Estimated by a model fitted to DFT

| formula | case | method | migration barrier [eV] |
|---|---|---|---|
| 4H-SiC | V_C-mediated Hf_C diffusion, q = 0 | estimated HSE06 hybrid DFT | 5.1 |
| polar orthorhombic HfO2 | interstitial W diffusion, q = +4 | ML-HSE06 hybrid DFT | 2.82 |